Task: estimate the ML-DFT (r2SCAN) result for tetragonal Ca₂Al₈VCu₃ (I4/mmm, No. 139).
Answer: bare plasma frequency ωpl 3.28 eV